Output of a DFT surrogate for real and hypothetical materials

CdS₀.₃₇₅Se₀.₅₆₂₅Te₀.₀₆₂₅/In₀.₅Al₀.₅As₀.₅Sb₀.₅, coherently strained to (001)-oriented Zn₀.₈₁₂₅Mg₀.₁₈₇₅Te by ML-HSE06 with spin–orbit coupling (remark: this method failed a lab check) => valence band offset E_v(CdS₀.₃₇₅Se₀.₅₆₂₅Te₀.₀₆₂₅) − E_v(In₀.₅Al₀.₅As₀.₅Sb₀.₅) -0.98 eV
In₀.₀₆₂₅Ga₀.₉₃₇₅P₀.₁₈₇₅Sb₀.₈₁₂₅/GaP₀.₁₈₇₅As₀.₈₁₂₅, coherently strained to (001)-oriented GaAs by ML-HSE06 with spin–orbit coupling (remark: this method failed a lab check) => valence band offset E_v(In₀.₀₆₂₅Ga₀.₉₃₇₅P₀.₁₈₇₅Sb₀.₈₁₂₅) − E_v(GaAs₀.₈₁₂₅P₀.₁₈₇₅) 1.02 eV
AlSb/In₀.₆₈₇₅Al₀.₁₈₇₅Ga₀.₁₂₅As, coherently strained to (001)-oriented GaSb by ML-HSE06 with spin–orbit coupling (remark: this method failed a lab check) => valence band offset E_v(AlSb) − E_v(In₀.₆₈₇₅Al₀.₁₈₇₅Ga₀.₁₂₅As) 0.19 eV
Ga₀.₈₁₂₅In₀.₁₈₇₅Sb/In₀.₁₈₇₅Al₀.₆₂₅Ga₀.₁₈₇₅As₀.₂₅Sb₀.₇₅, coherently strained to (001)-oriented In₀.₉₃₇₅Al₀.₀₆₂₅As by ML-HSE06 with spin–orbit coupling (remark: this method failed a lab check) => valence band offset E_v(In₀.₁₈₇₅Ga₀.₈₁₂₅Sb) − E_v(In₀.₁₈₇₅Al₀.₆₂₅Ga₀.₁₈₇₅As₀.₂₅Sb₀.₇₅) 0.48 eV